Al (111)/BaGeO3 (001) by ML-r2SCAN+rVV10 with HSE06 band edges (remark: this method failed a lab check) => barrier height ΦBn 0.38 eV
amorphous 24.7Ta2O5·35.6HfO2·27.4ZrO2·12.3Al2O3 by ML-r2SCAN with HSE06's shift (remark: a learned potential made the glass; this method failed a lab check) => predicted Tauc gap energy ET 4.90 eV